Output of a DFT surrogate for real and hypothetical materials (not calculations):

formula, space group, theory, stiffness matrix element C11 [GPa]
YNiPt2As2, P63/mmc, ML-r2SCAN meta-GGA, 222
Y3Sb6PdPt5Au13, Cmmm, ML-r2SCAN meta-GGA, 162
LaAuIn5, P4/mmm, ML-r2SCAN meta-GGA, 93
Ag2BeSiTe4, I-4, ML-r²SCAN+rVV10 and r²SCAN, 72
FrTh3Al3InSb16, P-6m2, ML-r²SCAN+rVV10, 82
Li3Fe4Cu4AgCl24, P21, ML-r²SCAN+U, 33
YVMoIrPt8, I4/mmm, ML-r2SCAN meta-GGA, 358
Eu3MgH12Ru2, I4/mmm, ML-r2SCAN meta-GGA, 112
magnesium nickel ruthenium boride Mg2Ni4Ru2B, I4/mmm, ML-r2SCAN meta-GGA, 275
Ag2Au3, C2/m, ML-r2SCAN meta-GGA, 172
Mn(SeON)2, C2/m, ML-r²SCAN+rVV10, 86
K7Bi6WBr3O14, R-3, ML-r2SCAN meta-GGA, 68
cobalt boride Co5B, Cm, ML-r2SCAN meta-GGA, 346
Mg-Y-Al compound MgYAl4, F-43m, ML-r2SCAN meta-GGA, 135
zinc tin molybdenum oxide ZnSnMoO6, P-31c, ML-r2SCAN meta-GGA, 305
Y4Hg2In, I-42d, ML-r2SCAN meta-GGA, 94